compound, space group, functional, width of the hyperbolic region [eV]
tetragonal TaV2Ir, "P4/mmm, No. 123", ML-r2SCAN meta-GGA, 0.000
tetragonal La2Pd4BiAs3, "P-4m2, No. 115", ML-r²SCAN+rVV10, 0.000
monoclinic Sr2Y3Pt2, "C2/m, No. 12", ML-r2SCAN meta-GGA, 0.000
Sc6Ta2Nb6Zn3Si6Ir23, P4/mbm, ML-r2SCAN meta-GGA, 0.007
orthorhombic Mo2TiGe6, "C222, No. 21", ML-r2SCAN meta-GGA, 0.000
Ag3Zn4Ga2, P3m1, ML-r2SCAN meta-GGA, 0.000
tetragonal La2AgAu3Bi4, "P-4m2, No. 115", ML-r2SCAN meta-GGA, 0.000
trigonal Ba2MgVGe2N2, "P3m1, No. 156", ML-r2SCAN meta-GGA, 0.294